Machine-learning estimates for known or invented materials (not calculations).

trigonal ordered Hg₀.₂Zn₀.₈Se (P3, #143), at 300 K
functional: ML-r2SCAN+rVV10
lattice thermal conductivity κL for 100 nm grains: 1.57 W/m-K

monoclinic CoTeO₄ (P2₁/c, #14), at 300 K
functional: ML-r2SCAN+U
lattice thermal conductivity κL for 100 nm grains: 10.2 W/m-K

orthorhombic Al₂Zn₂Te₂S₃ (Cmcm, #63), at 300 K
functional: ML-r2SCAN+rVV10
lattice thermal conductivity κL for 100 nm grains: 2.28 W/m-K

tetragonal ordered Mg₀.₅Zn₀.₅Te (I4̄2d, #122), at 300 K
functional: ML-r2SCAN+rVV10
lattice thermal conductivity κL for 100 nm grains: 4.34 W/m-K

Cs2NaAlCl6 (Fm-3m), at 300 K
functional: ML-r2SCAN+U+rVV10
lattice thermal conductivity κL for 100 nm grains: 0.89 W/m-K

Na9Ta3MoS14 (P-421c), at 300 K
functional: ML-r²SCAN
lattice thermal conductivity κL for 100 nm grains: 0.56 W/m-K

rhombohedral BiCsSe₂ (R3̄m, #166), at 300 K
functional: ML-r2SCAN+rVV10
lattice thermal conductivity κL for 100 nm grains: 0.92 W/m-K

orthorhombic IrTaS₄ (Pmn2₁, #31), at 300 K
functional: ML-r2SCAN+rVV10
lattice thermal conductivity κL for 100 nm grains: 9.0 W/m-K

monoclinic ReTiCa₂O₆ (P2₁/c, #14), at 300 K
functional: ML-r²SCAN
lattice thermal conductivity κL for 100 nm grains: 4.6 W/m-K

Cs7K2NaAl2Si10 (P21), at 300 K
functional: ML-r²SCAN
lattice thermal conductivity κL for 100 nm grains: 0.330 W/m-K

AsMn2O5 (Pbam), at 300 K
functional: ML-r2SCAN+U
lattice thermal conductivity κL for 100 nm grains: 3.91 W/m-K

Tl2Pb2US6 (C2/m), at 300 K
functional: ML-r2SCAN+rVV10
lattice thermal conductivity κL for 100 nm grains: 0.58 W/m-K